Within ML-hybrid DFT (HSE06), the (001) surface of BaSnGeSe4 (P21/m) (from the bulk band edges) is found to have a valence band maximum below the vacuum level of 5.08 eV.
Within ML-hybrid DFT (HSE06), Sr4CrTaO8(311) (Cmmm) (from the bulk band edges) is found to have a valence band maximum below the vacuum level of 4.92 eV.
Within ML-hybrid DFT (HSE06), the (112) surface of KTaSb2O6 (Pc) (from the bulk band edges) is found to have a valence band maximum below the vacuum level of 6.68 eV.
Within ML-DFT (r2SCAN), FeGa2Al(013) (P2/m) (from the bulk band edges) is found to have a valence band maximum below the vacuum level of 4.63 eV.
Within ML-r2SCAN+rVV10, the (101) face of HfSe3 (hafnium triselenide) (P21/m) (from the bulk band edges) is found to have a valence band maximum below the vacuum level of 5.30 eV.
Within ML-r2SCAN+rVV10, CsCeS2(10-14) (R-3m) (from the bulk band edges) is found to have a valence band maximum below the vacuum level of 2.83 eV.
C28H26Mn2P4O10(001) (P-1) (from the bulk band edges) was studied in ML-hybrid DFT (HSE06), where its valence band maximum below the vacuum level equals 5.91 eV.
Within ML-hybrid DFT (HSE06), Ba2MnO3(010) (C2/c) (from the bulk band edges) is found to have a valence band maximum below the vacuum level of 2.91 eV.
Within ML-DFT (r2SCAN), Tl2Fe3Bi3Br4O8(01-11) (P3m1) (from the bulk band edges) is found to have a valence band maximum below the vacuum level of 5.74 eV.
BaHg2F6(118) (I4/mmm) (from the bulk band edges) was studied in ML-hybrid DFT (HSE06), where its valence band maximum below the vacuum level equals 8.38 eV.
Within ML-DFT (r2SCAN), the (100) surface of NaB5C (P4mm) (from the bulk band edges) is found to have a valence band maximum below the vacuum level of 3.53 eV.
The (10-3) face of MgAl2O4 (magnesium aluminium oxide) (P21/m) (from the bulk band edges) was studied in ML-hybrid DFT (HSE06), where its valence band maximum below the vacuum level equals 7.17 eV.